Estimates from a network trained on simulations for materials that may not exist:

With ML-r2SCAN+rVV10 with HSE06 band edges, we obtain for the tellurium self-interstitial in BeZnTe2 (Cmmm, No. 65) (in the growth that favours it most) (remark: further charges may be stable) a formation energy with Fermi level in mid gap of 2.58 eV.